Surrogate-model predictions for materials that may not exist (not first-principles results).

YScO3–NaTaxSb1−xO3 (x = 0.25) heterointerface, strained to CaTiO3 (001)
functional: an ML model of a dielectric-dependent hybrid + SOC
remark: this method failed a lab check
electron barrier from the first layer into the second: -3.0 eV